CdCl14Rb2Tb2Tl4 (space group P2_1); ML-HSE06 (remark: 4f levels left out); estimated band gap: 4.89 eV
amorphous Ca71Zr20Pt9; ML-r2SCAN (remark: a learned potential made the glass; the modulus is about 15% above a fully relaxed glass's); Young's modulus: 22.5 GPa
RhSc (space group Pm-3m); ML-r2SCAN; resistivity at 300 K: 4.08 μΩ cm
amorphous Al0.74Hf0.26OxNy (N/(N+O) = 0.07); ML-r2SCAN (remark: a learned potential made the glass); static dielectric constant: 11.6
monolayer GaTe on Sn(101); ML-r²SCAN+rVV10 with HSE06 band edges (remark: this method failed a lab check); electron barrier: 0.62 eV
CaF10Sr4 (space group P2_1), (011) surface plane, from the bulk band edges; ML-r2SCAN; ionization potential: 8.01 eV
Ca3SSe2 (space group P-3m1), (10-12) surface plane; ML-r²SCAN+rVV10; surface energy: 0.57 J/m²
KInP (space group C2/m); ML-PBEsol; shear modulus: 16.2 GPa
Bi3LaO15Si4Sr (space group P-1); ML-r2SCAN; formation energy: -2.66 eV per atom
AgBaCo22Hf6Te2 (space group Cmmm); ML-r2SCAN; estimated band gap: 0.00 eV
Ag3FrP2Rb2 (space group R-3m); ML-r²SCAN+rVV10; formation energy: -0.40 eV per atom
CuErO8W2 (space group P-1); ML-r2SCAN (remark: 4f levels left out); estimated band gap: 1.34 eV
Sc2Se5Sr2 (space group Cmc2_1); ML-r2SCAN; estimated band gap: 1.53 eV
amorphous Hf28Te23Se49; ML-r2SCAN (remark: a learned potential made the glass); static dielectric constant: 19.2
Bi2O6SnSr (space group R-3); ML-r2SCAN; static dielectric constant: 30.9
amorphous Y2O3/ZrO2/Nb2O5-doped HfO2 (7.2 mol% Y2O3, 4.4 mol% ZrO2 and 3.3 mol% Nb2O5); ML-r²SCAN+rVV10 (remark: a learned potential made the glass); density: 8.54 g/cm³
Cd2Ga2S5 (space group C2), Ga migration by the vacancy mechanism, charge: 2, path: the easiest; ML-r²SCAN on a learned potential's paths; migration barrier: 1.33 eV
Cmce Ga(111) on I41/a ZrGeO4(001), fit 2; ML-r²SCAN+rVV10 with HSE06 band edges (remark: this method failed a lab check); electron barrier: 1.01 eV
LiMgTe3Y (space group P6_322); ML-r²SCAN+rVV10; estimated band gap: 1.52 eV
Cu3Co electrode on ZrO2; ML-r2SCAN (remark: a learned potential made the glass); unrelaxed work of separation: 1.30 J/m²
amorphous Zn46Si22Sn19In13 oxide; ML-r²SCAN+rVV10 (remark: a learned potential made the glass); density: 5.24 g/cm³
amorphous Si64Te33In3; ML-r²SCAN+rVV10 (remark: a learned potential made the glass); formation energy: 0.11 eV/atom
Cu5O8V2 (space group P-1); ML-HSE06; electronic permittivity: 6.00
CSc6Si2 (space group P-62m); ML-r2SCAN; formation energy: -0.62 eV per atom
rutile-type RuO2(100) deposited on monoclinic Ag2SiS3(001); ML-r²SCAN+rVV10 (remark: this method failed a lab check); work of separation: 0.49 J/m²
AsGa4P3 (space group P-43m), Si substituting for As (Si_{As}); ML-r²SCAN with HSE06 band edges (remark: further charges may be stable); transition level above valence band (0/-1): 0.09 eV
GeMnNa2S4 (space group I-4), (110) surface plane, from the bulk band edges; ML-HSE06; ionization potential: 6.33 eV
MnAu3Se4 (space group P3m1); ML-r2SCAN; shear modulus: 7.7 GPa
Co2Ge2Nd (space group I4/mmm), (103) surface plane; an ML model of the study of adsorption in HSE06 (starting from r²SCAN+rVV10's structures); adsorption energy of S by HSE06: -1.55 eV
orthorhombic perovskite YScO3(100)/orthorhombic SrH2(001) interface; ML-r²SCAN+rVV10 with HSE06 band edges; valence offset (film less substrate): -1.04 eV
Pd3Pt4Ru (space group I4/mmm); ML-r2SCAN; formation energy: 0.00 eV per atom
ML WSe2 channel with a Fe0.8Sc0.2O1.5 dielectric; ML-r²SCAN with hybrid band edges (remark: a learned potential made the glass; this method failed a lab check); electron barrier: 0.43 eV